# Values estimated by a neural network for real and hypothetical materials

Crystal  Symmetry  Method  Predicted band gap [eV]
Li2ReS4  P21/m  ML-r2SCAN+rVV10  0.0